Calculated results with some random noise added

1. HfO2 (Pca21), hafnium vacancy beside fluorine on the oxygen site: approximate HSE06 (remark: F_O–v_Hf(+1) can rearrange into a lower defect; the host may rearrange around F_O–v_Hf(+1); the host may rearrange around F_O–v_Hf(0); F_O–v_Hf can rearrange into a lower defect) ε(+1/0) referenced to the valence band edge 1.66 eV